Estimated by a model fitted to DFT

a calcium zirconate (001) (Pnma)/silicon carbide (110) (F-43m) junction was studied in ML-predicted r²SCAN+rVV10, where its W_sep equals 2.2 J/m².
Fm-3m Ag(111) on P312 SrGeTeO6(0001) was studied in ML-predicted r²SCAN+rVV10 (remark: this method failed a lab check: work of separation), where its W_sep equals 0.4 J/m².
Within ML-predicted r²SCAN+rVV10, P63mc KSnAs(10-10) on Pnnm FeSe2(101) is found to have a W_sep of 0.74 J/m².
Within ML-predicted r²SCAN+rVV10, a niobium monoboride (010) (Cmcm)/BaAg5(11-21) (P6/mmm) junction is found to have a W_sep of 2.52 J/m².
a TmIn3(110) (Pm-3m)/aluminum antimonide (110) (F-43m) junction was studied in ML-predicted r²SCAN+rVV10 (remark: this method failed a lab check: work of separation), where its W_sep equals 1.56 J/m².
a scandium arsenide (100) (Fm-3m)/Sr2ZnN2(110) (I4/mmm) junction was studied in ML-predicted r²SCAN+rVV10 (remark: this method failed a lab check: work of separation), where its W_sep equals 1.05 J/m².
Fm-3m Pt(111) on Pm-3m ZrIr3(110) was studied in ML-predicted r²SCAN+rVV10, where its W_sep equals 4.72 J/m².
P-6m2 TaN(10-11) on Cmcm TiSi2(001) was studied in ML-predicted r²SCAN+rVV10, where its W_sep equals 3.64 J/m².
a zinc monoarsenide (010) (Pbca)/copper vanadium selenide (110) (P-43m) junction was studied in ML-predicted r²SCAN+rVV10, where its W_sep equals 0.86 J/m².
an YIr2(100) (Fd-3m)/beryllium selenide (110) (F-43m) junction was studied in ML-predicted r²SCAN+rVV10 (remark: this method failed a lab check: work of separation), where its W_sep equals 1.78 J/m².
a TmIn3(110) (Pm-3m)/rhodium(100) (Fm-3m) junction was studied in ML-predicted r²SCAN+rVV10, where its W_sep equals 3.74 J/m².
Within ML-predicted r²SCAN+rVV10, a cobalt monoboride (001) (Pnma)/Ni3Sn4(100) (C2/m) junction is found to have a W_sep of 4.03 J/m².